Surrogate-model predictions

monoclinic HfO2, Be–Se complex (Be_Hf–Se_O)
functional: surrogate HSE06
remark: shallow levels aren't counted
(+2/+4) defect level below the bottom of the conduction band: 4.38 eV